# Properties predicted by machine learning for possibly hypothetical materials

Calculations on the InTiBi2 (101) surface (I-42d) with ML-r2SCAN+rVV10 yield a surface formation energy of 0.56 J/m². With ML-DFT (r2SCAN), we obtain for La9CuGe2Ru2 (P-62m) a G of 15.5 GPa. Calculations on KYMgBr6 (P-31c) with ML-r2SCAN+rVV10 yield an effective mass of a hole (m*h) of 4.8 m_0. With ML-HSE06 + spin-orbit coupling, we obtain for the AlxGa1−xP (x = 0.9375)/Al0.25Ga0.75As0.5625P0.4375 heterojunction, coherently strained to (001)-oriented GaAs (remark: this method failed a lab check) a valence band offset (Al0.9375Ga0.0625P relative to Al0.25Ga0.75As0.5625P0.4375) of -0.59 eV. With ML-DFT (r2SCAN), we obtain for the β-Ga2O3(100)/RhSi interface an interfacial energy per unit area (γ_int) of 1.16 J/m². Calculations on the 1L-PtSe2/Pd(111) interface with ML-r2SCAN+rVV10 with HSE06 band edges (remark: this method failed a lab check) yield a barrier height ΦBn of 1.15 eV. Calculations on Tm10Zr5Ge30Ir8Rh4 (P4/mbm) with ML-DFT (r2SCAN) yield an enthalpy of formation of -0.77 eV atom⁻¹. Calculations on Cu15Nb2V3S20 (P-1) with ML-DFT (r2SCAN) yield an optical dielectric constant of 7.46.